Surrogate-model predictions for materials that may not exist (not simulated directly)

With ML-r2SCAN+rVV10, we obtain for a dilute Si solute in P (Cmce) a solution energy relative to the elemental solute of 0.72 eV.
Calculations on a LaPd5 contact on ZnO(0001) with ML-DFT (r2SCAN) yield an interface energy of -0.66 J/m².